Properties predicted by machine learning (not calculations)

According to ML-RPBE, the (100) surface of LaMg2Bi2 (space group Cmcm) has an E<sub>ads</sub>(H) from RPBE of -0.35 eV.